Estimated by a model fitted to DFT

ML-estimated r2SCAN+rVV10 gives Pm-3m NbRh3(110) on Fm-3m ZrN(100) a work of separation of 3.26 J/m².
ML-estimated r2SCAN+rVV10 gives the technetium(0001)/terbium arsenide (100) interface a work of separation of 2.45 J/m².
ML-estimated r2SCAN+rVV10 gives the trinickel phosphide (100)/boron oxide (01-11) interface (remark: this method failed a lab check: work of separation) a work of separation of 0.57 J/m².
ML-estimated r2SCAN+rVV10 predicts that the tetragonal germanium dioxide (110)/MgPSe3(0001) interface has a work of separation of 0.3 J/m².
ML-estimated r2SCAN+rVV10 gives R-3m Ge4As2Te7(0001) on Fm-3m TbN(100) a work of separation of 0.52 J/m².
ML-estimated r2SCAN+rVV10 predicts that the TiW(100) [bcc (100)]/niobium carbide (100) interface has a work of separation of 5.06 J/m².
ML-estimated r2SCAN+rVV10 predicts that the indium(001)/Cu2MgSiSe4(010) interface (remark: this method failed a lab check: work of separation) has a work of separation of 0.45 J/m².
ML-estimated r2SCAN+rVV10 gives Pm-3n Nb3Sn(111) on P4/mmm NbIr(100) a work of separation of 5.13 J/m².
ML-estimated r2SCAN+rVV10 gives the Ru2B3(10-10)/indium phosphide (110) interface (remark: this method failed a lab check: work of separation) a work of separation of 2.02 J/m².
ML-estimated r2SCAN+rVV10 predicts that the rhombohedral indium monoselenide (0001)/red lead (110) interface has a work of separation of 0.26 J/m².
ML-estimated r2SCAN+rVV10 gives the Ni2In3(10-10)/hafnium(10-10) interface a work of separation of 3.46 J/m².
ML-estimated r2SCAN+rVV10 gives Fm-3m PrH2(111) on R-3m NaTmS2(0001) (remark: this method failed a lab check: work of separation) a work of separation of 0.85 J/m².